Surrogate-model predictions

When a single Si atom replacing Cd paired with a single I atom replacing Te at nearest-neighbour distance in zinc-blende CdTe is calculated with estimated HSE06, the binding energy evaluated at mid-gap is -0.64 eV. We ran ML-predicted HSE06 on As at a site normally held by N paired with a single Sr atom replacing Al at nearest-neighbour distance in wurtzite AlN (remark: shallow levels aren't counted) and found that its 0/-1 thermodynamic level (from VBM) is 2.33 eV. We ran ML-predicted HSE06 on one Ga atom in an interstitial position and substitutional Nb on the Ga site on neighbouring sites in wurtzite GaN and found that its stabilization energy of the pair in Nb_Ga(+1) + Ga_i(+1) → Nb_Ga–Ga_i(+2) is 0.71 eV. When a nearest-neighbor pair of O at a N site and Fe substituting for Si in beta-Si3N4 in P63/m is calculated with surrogate HSE06 (remark: shallow levels aren't counted), the energy of the -1/-3 transition above the valence band top is 5.22 eV. We ran ML-HSE06 on a nearest-neighbor pair of a Co atom at an interstitial site and substitutional F on the O sublattice in monoclinic ZrO2 (remark: shallow levels aren't counted) and found that its +3/+2 level relative to the VBM is 2.42 eV. When a nearest-neighbor pair of a missing Ga atom and Sc on the Ga site in β-Ga2O3 is calculated with ML-estimated HSE06 (remark: shallow levels aren't counted), the 0/-1 thermodynamic level (from VBM) is 1.32 eV. When substitutional S on the O sublattice paired with Y at a Ge site in quartz-type GeO2 is calculated with ML-predicted HSE06 (remark: shallow levels aren't counted), the ε(+1/0) above the valence band maximum is 2.47 eV. We ran surrogate HSE06 on a complex of Al at a site normally held by Si and substitutional I on the O site at nearest-neighbour separation in zircon (ZrSiO4) and found that its binding energy (positive if they attract) (Fermi level at mid-gap) is 0.84 eV. We ran ML-estimated HSE06 on the C_As substitutional defect with Nb occupying one Ga site as its nearest neighbour in CuAu-I ordered InGaAs2 in P-4m2 (an ordered alloy) and found that its binding energy of the neutral pair is 0.81 eV. We ran surrogate HSE06 on Cu substituting for Hf as a nearest neighbour of the Zn_Zr substitutional defect in Hf0.5Zr0.5O2 in hafnia's polar orthorhombic form, with Hf and Zr in alternate (001) planes and found that its binding energy for all-neutral constituents is 1.11 eV. When Cd substituting for Al next to a W atom occupying a La site in rhombohedral LaAlO3 in R-3c is calculated with ML-estimated HSE06 (remark: shallow levels aren't counted), the position of the -1/-2 level above the VBM is 4.91 eV. We ran estimated HSE06 on O at an interstitial site immediately neighbouring S substituting for C in 3C-SiC (remark: shallow levels aren't counted) and found that its thermodynamic +2/0 level above the valence band is 2.11 eV. When a Ba_Sn substitution paired with an extra, interstitial Cr atom in rutile SnO2 is calculated with surrogate HSE06, the binding energy (attraction positive) for Ba_Sn(-2) + Cr_i(+2) → Ba_Sn–Cr_i(0) is 2.31 eV. When the Mg-on-Si substitution directly beside a single Se atom replacing O in α-quartz SiO2 is calculated with ML-predicted HSE06, the binding energy (positive if they attract) (Mg_Si(0) + Se_O(0) → Mg_Si–Se_O(0)) is 4.14 eV. We ran estimated r2SCAN on Sn in interstitial configuration carrying total charge +2 in Al2O3 in C2/m (θ-phase) and found that its migration barrier is 1.12 eV. We ran surrogate HSE06 on Ge on Ca's site next to La on Ca's site in α-CaF2 and found that its binding energy (positive if they attract) (Ge_Ca(-2) + La_Ca(0) → Ge_Ca–La_Ca(-2)) is 1.02 eV.